All values below are estimates from a machine-learned model of what the named method would give, not calculations or measurements. Some random noise has been added.

Result for interstitial F next to interstitial Ru in zinc-blende CdTe (F-43m), ML-predicted HSE06 level, binding energy E_b for neutral pair from neutral constituents (positive = bound): about 1.63 eV.
The predicted binding energy (positive if they attract) (between neutral defects) for Be on Si's site next to P on O's site in α-quartz SiO2 (P3221), using ML-predicted HSE06, is 5.06 eV.
Method: ML-predicted HSE06; property: association energy for neutral pair from neutral constituents (> 0 is attractive); structure: Se at the O position paired with N at the O position in bixbyite indium oxide (Ia-3, No. 206); value: 1.5 eV.
The short answer is that the ML-predicted HSE06 binding energy of the complex for neutral defects (energy released on pairing) for a substitutional Bi impurity at the O site next to Ti in an interstitial position (Bi_{O}–Ti_{i}) in cuprite (Cu2O) is 1.8 eV.
The ML-predicted HSE06 pairing energy (neutral pair from neutral constituents, positive means attraction) for Re substituting for Al next to Mo substituting for Al (Re_Al–Mo_Al) in 2H-aluminium nitride is about 1.4 eV.
Note on Mn at an interstitial site adjacent to substitutional Te on the As site (Mn_{i}–Te_{As}) in zinc-blende BAs: association energy (isolated defects minus complex) for neutral pair from neutral constituents with ML-predicted HSE06 is about 0.5 eV.
When the (Agᵢ–S_{O}) defect complex in antiferrodistortive strontium titanate is treated with ML-predicted HSE06, the binding energy (positive if they attract) (between neutral defects) is about 0.6 eV.
As for an interstitial molybdenum atom neighboring a bismuth-on-oxygen substitution (Mo_{i}–Bi_{O}) in wurtzite beryllia, the E_bind (energy cost of separating the pair) for neutral defects with ML-predicted HSE06 comes out at 4.67 eV.
